Surrogate-model predictions for known or invented materials (not calculations):

When Al3Ga3HgS10 (P-1) is calculated with ML-DD-r2SCANH with spin-orbit coupling, the estimated electronic band gap is 3.71 eV. We ran ML-HSE06 on SrVO3F (P-62m) and found that its estimated electronic band gap is 4.45 eV. We ran ML-HSE06 on Rb2LaCeS4 (P2/m) and found that its estimated electronic band gap is 3.01 eV. We ran ML-HSE06 on Na2CaCeSe4 (P2/m) and found that its estimated electronic band gap is 1.76 eV. When BaErBe2F9 (P21/c) is calculated with ML-HSE06 (remark: 4f levels left out), the estimated electronic band gap is 10.06 eV. When Sb3SeBr4F3 (C2/m) is calculated with ML-HSE06, the estimated electronic band gap is 2.62 eV. When AgPdInF6 (P42nm) is calculated with ML-HSE06, the estimated electronic band gap is 2.88 eV. When Ba5MgS6O8 (P1) is calculated with ML-G0W0 with spin-orbit coupling, the estimated electronic band gap is 4.55 eV. We ran ML-HSE06 on C10H18N4O2 (P21212) and found that its estimated electronic band gap is 5.77 eV. When Mg2Bi2O5 (P21/c) is calculated with ML-HSE06, the estimated electronic band gap is 3.26 eV. We ran ML-HSE06 on FrAm(CrO4)2 (P-1) and found that its estimated electronic band gap is 2.53 eV. We ran ML-HSE06 on BaCaZrO4 (Pnma) and found that its estimated electronic band gap is 4.84 eV. We ran ML-HSE06 on La3MnSe6 (Cmc21) and found that its estimated electronic band gap is 0.05 eV. We ran ML-HSE06 on C17H12N2 (P-1) and found that its estimated electronic band gap is 2.84 eV. When Ba2MnSnS5 (Cmc21) is calculated with ML-HSE06, the estimated electronic band gap is 1.06 eV. When Ba4Sn2Te5Se3 (P1) is calculated with ML-HSE06, the estimated electronic band gap is 1.73 eV. We ran ML-HSE06 on Sr4Zn2O7 (P21/c) and found that its estimated electronic band gap is 3.57 eV. We ran ML-HSE06 on Al2P10OsPbAu4 (R3m) and found that its estimated electronic band gap is 0.14 eV. When Te25Cu34O3 (Cm) is calculated with ML-HSE06, the estimated electronic band gap is 0.00 eV. We ran ML-HSE06 on K2SbCl5 (P21/c) and found that its estimated electronic band gap is 4.25 eV. When BiCu7O3F13 (P-1) is calculated with ML-DD-r2SCANH with spin-orbit coupling, the estimated electronic band gap is 2.98 eV. When Ga2BiAs (I-42d) is calculated with ML-HSE06, the estimated electronic band gap is 0.15 eV. When CePS3 (Pna21) is calculated with ML-HSE06, the estimated electronic band gap is 2.80 eV. We ran ML-HSE06 on Ca2MgF6 (P21) and found that its estimated electronic band gap is 9.44 eV. We ran ML-HSE06 on AlNbO4 (P21212) and found that its estimated electronic band gap is 4.35 eV. When BiGaO3 (R3c) is calculated with ML-DD-r2SCANH with spin-orbit coupling, the estimated electronic band gap is 4.38 eV. When Mg2Hf5S12 (P1) is calculated with ML-GW (G0W0@r2SCAN), the estimated electronic band gap is 2.52 eV. When Sr2AgHgSnBi (P3m1) is calculated with ML-HSE06, the estimated electronic band gap is 0.00 eV. We ran ML-HSE06+D3 on Mo2O4(PO4)F (P-421m) and found that its estimated electronic band gap is 3.72 eV. When SbHBr6 (I41/a) is calculated with ML-HSE06, the estimated electronic band gap is 2.07 eV. We ran ML-DD-r2SCANH with spin-orbit coupling on W2MoTe6 (P3m1) and found that its estimated electronic band gap is 1.10 eV. We ran ML-HSE06 on PbHf3O8 (P-3m1) and found that its estimated electronic band gap is 3.21 eV.